GeSeS (space group P21/c), Cl on S's site by ML-HSE06 (remark: further charges may be stable) → ε(0/1−) − E<sub>v</sub> 1.7 eV
monoclinic RhSbP (space group P2<sub>1</sub>/c), Sb vacancy by ML-r2SCAN with HSE06 band edges (remark: further charges may be stable) → ε(0/1−) − E<sub>v</sub> 0.3 eV
orthorhombic MgB<sub>2</sub>C<sub>2</sub> (space group Pbcn), substitutional Ge impurity at the C site by ML-HSE06 (remark: further charges may be stable) → ε(0/1−) − E<sub>v</sub> 1.7 eV
monoclinic GeS<sub>2</sub>O<sub>6</sub> (space group P2<sub>1</sub>/c), substitutional N impurity at the O site by ML-HSE06 (remark: further charges may be stable) → ε(0/1−) − E<sub>v</sub> 2.8 eV